Estimates, from a fitted model

# ML-estimated θ_D [K]; ML-estimated bulk modulus B [GPa]; ML-estimated linear thermal expansion coefficient [10⁻⁶/K]
HoFe3Sb6H3O15 300 60 11.0
MnCa6O8 600 123 11.6
ZnMgGa4S8 330 60 9.4
SmGe2Pd2 280 116 13.9
Yb3Cu6Pb5 170 64 19.5
TiCu2B2 590 196 10.1
VFe(BaO3)2 380 101 8.7
P12Ru4F 550 165 7.7
Sr2SnGe2 230 42.8 17.1
SrCo2Ge9 330 89 13.8
SrOs2.34Si1.66 290 149 8.7
CuIr2Te3.7S0.3 160 83 10.2
BaGa2NiO5 390 109 10.7
ZrMnGe3 380 119 13.0
Be3Al2Ge6O18 600 154 0.8
Fe4Sb12S 290 89 13.2
V2.69Ga1.31 470 151 9.2
P21/c Si3H2Se 270 17.3 13.8
Re0.33Mo0.67 380 304 6.6
MnSn3S8 250 37.9 11.4
SrSi3 410 60 13.5
Pm-3m CeOs3N 290 244 6.8
CaBe2S3 500 76 11.0
AgPt2S4 210 88 8.2